{"formula": "V2IrAg", "sg": "P4/mmm", "xc": "ML-r2SCAN", "Drude plasma frequency [eV]": 4.35}
{"formula": "ScRuIn", "sg": "Cmcm", "xc": "ML-r2SCAN", "Drude plasma frequency [eV]": 3.05}
{"formula": "La8As3Te4S", "sg": "R-3m", "xc": "ML-r2SCAN+rVV10", "Drude plasma frequency [eV]": 2.96}
{"formula": "PdHf2Te4", "sg": "P3m1", "xc": "ML-r2SCAN", "Drude plasma frequency [eV]": 0.92}
{"formula": "Tb5Mn2Fe4", "sg": "Pbam", "xc": "ML-r2SCAN", "Drude plasma frequency [eV]": 1.71}
{"formula": "Zr2Ta3Fe", "sg": "C2/m", "xc": "ML-r2SCAN", "Drude plasma frequency [eV]": 2.74}
{"formula": "Sr4Ca6Zn2In3Au5", "sg": "P-4m2", "xc": "ML-r2SCAN", "Drude plasma frequency [eV]": 3.09}
{"formula": "Ag5Br6", "sg": "C2/m", "xc": "ML-r2SCAN", "Drude plasma frequency [eV]": 2.04}
{"formula": "Hf6Zn10Fe9Ni12Ag2", "sg": "C2/m", "xc": "ML-r2SCAN", "Drude plasma frequency [eV]": 2.62}
{"formula": "Sc2NiP", "sg": "P2_1/m", "xc": "ML-r2SCAN", "Drude plasma frequency [eV]": 2.92}
{"formula": "La5RhSe4", "sg": "I4/mmm", "xc": "ML-r2SCAN+rVV10", "Drude plasma frequency [eV]": 3.20}
{"formula": "InH2Te4", "sg": "R-3m", "xc": "ML-r2SCAN+rVV10, from the Fermi surface", "average plasma frequency [eV]": 3.84}
{"formula": "TaNbInC", "sg": "P6_3/mmc", "xc": "ML-r2SCAN", "Drude plasma frequency [eV]": 4.37}
{"formula": "TmZrPdAu6", "sg": "P-4m2", "xc": "ML-r2SCAN", "Drude plasma frequency [eV]": 4.02}
{"formula": "ScZr2Zn9", "sg": "P63mc", "xc": "ML-r2SCAN", "Drude plasma frequency [eV]": 3.05}
{"formula": "MnAl7V2Cu5Ru3", "sg": "C2/m", "xc": "ML-r2SCAN", "Drude plasma frequency [eV]": 2.42}
{"formula": "Nb3Rh5B2", "sg": "P4/mbm", "xc": "ML-r2SCAN", "Drude plasma frequency [eV]": 3.77}
{"formula": "Hf6RhGa2", "sg": "P-62m", "xc": "ML-r2SCAN", "Drude plasma frequency [eV]": 3.84}
{"formula": "RhInAs6", "sg": "C2/m", "xc": "ML-r2SCAN", "Drude plasma frequency [eV]": 1.20}
{"formula": "Hf4Nb2C3P3", "sg": "C2/c", "xc": "ML-r2SCAN", "Drude plasma frequency [eV]": 3.26}
{"formula": "EuIrIn4", "sg": "Pmma", "xc": "ML-r2SCAN", "Drude plasma frequency [eV]": 2.73}
{"formula": "Ag4Pd9Rh2W18", "sg": "C2/m", "xc": "ML-r2SCAN", "Drude plasma frequency [eV]": 3.52}
{"formula": "Gd2ZrN3", "sg": "Immm", "xc": "ML-r2SCAN", "Drude plasma frequency [eV]": 4.47}
{"formula": "YMgAl", "sg": "P6_3/mmc", "xc": "ML-r2SCAN", "Drude plasma frequency [eV]": 3.14}
{"formula": "MgHfTl", "sg": "P4/nmm", "xc": "ML-r2SCAN", "Drude plasma frequency [eV]": 4.27}
{"formula": "Y4InCu2Au", "sg": "R-3m", "xc": "ML-r2SCAN", "Drude plasma frequency [eV]": 3.67}
{"formula": "Mo3IrC2", "sg": "Cmmm", "xc": "ML-r2SCAN, from the Fermi surface", "average plasma frequency [eV]": 4.96}
{"formula": "CrIr5", "sg": "Cmmm", "xc": "ML-r2SCAN", "Drude plasma frequency [eV]": 6.24}
{"formula": "YPt2Al3", "sg": "P6/mmm", "xc": "ML-r2SCAN", "Drude plasma frequency [eV]": 5.19}
{"formula": "Hf3Ti2PbB8", "sg": "P-6m2", "xc": "ML-r2SCAN", "Drude plasma frequency [eV]": 3.65}
{"formula": "ZrSiGa", "sg": "P-62m", "xc": "ML-r2SCAN", "Drude plasma frequency [eV]": 3.80}
{"formula": "Zr8TaN10", "sg": "Pmmm", "xc": "ML-r2SCAN", "plasma energy ħω_p (r2SCAN) [eV]": 6.45}